trigonal CaBiRuO$_6$ [P$\bar{3}$1c, No. 163], (0001) surface | ML-DFT (r2SCAN) | surface energy: 0.58 J/m2
Ca2HfSnO6 [P4/mmm], (101) surface | ML-DFT (r2SCAN) | surface energy: 1.04 J/m2
orthorhombic NbZn$_2$Ga [Cmcm, No. 63], (010) surface | ML-DFT (r2SCAN) | surface energy: 1.45 J/m2
Na2BeSiS4 [I-4], (101) surface | ML-DFT (r2SCAN) | surface energy: 0.42 J/m2
SrSi4Zn8 [I4/mmm], (111) surface | ML-DFT (r2SCAN) | surface energy: 0.68 J/m2
Ho2Al3Zn2CoNi [Cm], (22-1) surface | ML-DFT (r2SCAN) | surface energy: 1.48 J/m2
tetragonal ordered Zr$_{0.2}$Ti$_{0.8}$C [I4/m, No. 87], (120) surface | ML-DFT (r2SCAN) | surface energy: 1.80 J/m2
orthorhombic Y$_3$Ni$_2$Bi$_9$ [Immm, No. 71], (112) surface | ML-DFT (r2SCAN) | surface energy: 0.42 J/m2